Si77N15B8 glass (mass density 2.387 g cm⁻³) | ML-r2SCAN+rVV10 (remark: a learned potential made the glass) | formation energy E_f: 0.02 eV/atom
Fm-3m VN(100) on Fm-3m Mg2Si(111) | ML-r2SCAN+rVV10 (remark: this method failed a lab check) | work of separation: 0.96 J/m²
Mo (110)/1L-HfS2 contact | ML-r2SCAN+rVV10 | work of separation without relaxation: 2.07 J/m²
TiOsSn (P-62m) | ML-r2SCAN meta-GGA | estimated VBM–CBM gap: 0.00 eV
CaAg7Ge3Pd11 (P2_1/m), Ag_Ge + Ge_Ag antisite pair, charge: 0 | ML-r2SCAN meta-GGA | swap energy ΔE_swap for two nearby atoms: 0.24 eV
(TiO2)0.55(SrO)0.45 glass | ML-r2SCAN with HSE06's shift (remark: a learned potential made the glass; this method failed a lab check) | estimated Tauc optical gap: 4.59 eV
CsSc2F7 (Cmmm), (100)-oriented surface | ML-r2SCAN meta-GGA | surface energy per unit area: 0.39 J/m²
Cs7Li7Ta2O12 (Cmc21) | ML-r2SCAN meta-GGA | conduction-band effective mass: 0.64 m_0
cubic RbCl (110) on a trigonal SiO2 (10-11) substrate, lattice match 2 | ML-r2SCAN+rVV10 with HSE06 band edges | hole barrier from RbCl into SiO2: 1.83 eV
tetragonal Ca2ZnN2 (001) covered by trigonal SrMg2As2 (10-11) | ML-r2SCAN+rVV10 (remark: this method failed a lab check) | work of separation: 0.89 J/m²
Ga12Ge33Sb6Te30S19 glass (at.%) | ML-r2SCAN+D3 (remark: a learned potential made the glass) | energy of formation: -0.13 eV/atom
Ca3ZnO4 (P3_121), (01-12)-oriented surface | ML-r2SCAN meta-GGA | IP: 4.13 eV
La6As2N (C2/m) | ML-r2SCAN meta-GGA | bulk modulus B0: 44.0 GPa
Mg3SbN (P63/mmc), (10-13) surface | ML-RPBE | RPBE-calculated nitrogen adsorption energy ΔE_N*: 0.53 eV
Zr2Cu14Mo8O49 (Pbcn) | ML-r2SCAN+rVV10 | estimated VBM–CBM gap: 0.56 eV
Ba2WSe5 (P-1), (110) surface, from the bulk band edges | ML-r2SCAN+rVV10 | IP: 4.73 eV